Surrogate-model predictions

formula  system  method  defect-pair binding energy for Al_Hf(+1) + Lu_Hf(+1) → Al_Hf–Lu_Hf(+2) [eV]
polar orthorhombic HfO2  Al replacing a Hf atom next to Lu at a Hf site  ML-estimated HSE06  1.24